# ML estimates

With ML-r2SCAN+rVV10, we obtain for Sr2PBiN (space group P4/mmm) a resistivity times mean free path along worst axis of 63 ×10⁻¹⁶ Ω m².
With ML-r2SCAN with spin–orbit coupling, we obtain for RbHCl (space group C2/m) a valence spin splitting of 0.00 meV.
With ML-r2SCAN meta-GGA, we obtain for WIr5Bi4 (space group P4/mmm) an elastic constant (C12) of 80 GPa.
With ML-r2SCAN shifted to the HSE06 gap, we obtain for Tl(SO4)F (space group C2/c) a Abbe number of 27.1.
Calculations on indium terbium oxide (InTbO3) (space group R-3) with ML-r2SCAN with spin–orbit coupling yield a valence spin splitting coefficient α of 0.0000 eV Å.
With ML-r2SCAN shifted to the HSE06 gap, we obtain for magnesium cobalt selenide (MgCo2Se4) (space group Fd-3m) an onset of direct absorption at 1 per μm of 2.08 eV.
Calculations on Mg8AlHRh (space group Immm) with ML-r2SCAN meta-GGA yield a resistivity times mean free path along best axis of 14.6 ×10⁻¹⁶ Ω m².
With ML-r2SCAN with HSE06 band edges, we obtain for the point defect Zr_Y in BaY4Si5O17 (space group P2_1/m) (in the growth that favours it most) (remark: further charges may be stable) a formation energy with Fermi level at valence band top (charge -1) of 7.95 eV.
With ML-r2SCAN meta-GGA, we obtain for the Ba-Pd-Pt compound Ba2Pd2Pt (space group C2/c) a width of hyperbolic range of 0.000 eV.
With ML-r2SCAN meta-GGA, we obtain for Mo3Se2S20 (space group P1) an isochoric specific heat at 298 K of 0.496 J/(g K).
With ML-r2SCAN meta-GGA, we obtain for Ba2GaF4 (space group I4/mmm) a rms Fermi velocity of 6.08 ×10⁵ m/s.
Calculations on magnesium gold chloride (MgAu2Cl8) (space group P2_1/c) (at 300 K) with ML-r2SCAN meta-GGA yield a heat capacity weighted anharmonic linewidth percent of frequency of 3.66.